# Machine-learning estimates for known or invented materials (not first-principles results)

We ran ML-r2SCAN with HSE06 band edges on Nb on Hf's site in Cu2BeHfSe2S2 (Fmm2) (in the growth that favours it most) (remark: further charges may be stable) and found that its ΔE_f(q = -1) with the Fermi energy at the VBM is 2.62 eV. We ran ML-r2SCAN with HSE06 band edges on a native S interstitial in CsCu2PS4 (Pmn2_1) (optimal growth conditions for forming the defect) (remark: further charges may be stable) and found that its ΔE_f(q = -1) with the Fermi energy at the VBM is 3.42 eV. We ran ML-r2SCAN+rVV10 with HSE06 band edges on a Ti-for-Ga substitution in Ga2Se4Sn (Cccm) (optimal growth conditions for forming the defect) (remark: further charges may be stable) and found that its ΔE_f(q = -1) with the Fermi energy at the VBM is 2.61 eV. We ran ML-r2SCAN+rVV10 with HSE06 band edges on a Ba vacancy defect in AlBa3P3 (Cmce) (optimal growth conditions for forming the defect) (remark: further charges may be stable) and found that its ΔE_f(q = -1) with the Fermi energy at the VBM is 3.04 eV. We ran ML-r2SCAN with HSE06 band edges on interstitial H in O6TiZn2Zr (R3m) (optimal growth conditions for forming the defect) (remark: further charges may be stable) and found that its ΔE_f(q = -1) with the Fermi energy at the VBM is 5.73 eV. We ran ML-r2SCAN+rVV10 with HSE06 band edges on a Sr-for-Ag substitution in AgInMgSe3 (Cm) (optimal growth conditions for forming the defect) (remark: further charges may be stable) and found that its ΔE_f(q = -1) with the Fermi energy at the VBM is 3.92 eV. We ran ML-r2SCAN with HSE06 band edges on F vacancy in CaF2 (Pnma) (in the growth that favours it most) (remark: further charges may be stable) and found that its ΔE_f(q = -1) with the Fermi energy at the VBM is 9.62 eV. When interstitial H in MoO7TeZn2 (P2_1) (optimal growth conditions for forming the defect) is calculated with ML-r2SCAN with HSE06 band edges (remark: further charges may be stable), the ΔE_f(q = -1) with the Fermi energy at the VBM is 5.65 eV. When Y on Th's site in ThNI (P4/nmm) (in the growth that favours it most) is calculated with ML-r2SCAN+rVV10 with HSE06 band edges (remark: further charges may be stable), the ΔE_f(q = -1) with the Fermi energy at the VBM is 2.09 eV. We ran ML-r2SCAN with HSE06 band edges on a N-for-Se substitution in MgSe3Zn2 (Cc) (optimal growth conditions for forming the defect) (remark: further charges may be stable) and found that its ΔE_f(q = -1) with the Fermi energy at the VBM is 2.99 eV. When a vanadium-for-In substitution in BiInO3 (bismuth indate) (Pna2_1) (optimal growth conditions for forming the defect) is calculated with ML-r2SCAN with HSE06 band edges (remark: further charges may be stable), the ΔE_f(q = -1) with the Fermi energy at the VBM is 4.66 eV. When a P vacancy defect in AgP2Se6Y (P-31c) (optimal growth conditions for forming the defect) is calculated with ML-r2SCAN+rVV10 with HSE06 band edges (remark: further charges may be stable), the ΔE_f(q = -1) with the Fermi energy at the VBM is 3.10 eV.